Estimates, from a fitted model

Columns: ML-estimated C11 [GPa]; ML-estimated volume per atom [Å³]
PrGa$_{12}$P$_4$: 113 19.54
Cu$_{1.26}$Ag$_{0.54}$Se: 92 17.90
CeRu4Ge12: 218 17.01
YbRe3As8: 243 18.00
EuTi0.97Nb0.03O3: 323 11.98
PbFe$_{0.7}$Nb$_{0.3}$O$_3$: 177 13.06
TiRhMo: 332 14.98
Pt$_{0.9}$Ru$_{0.1}$: 347 14.92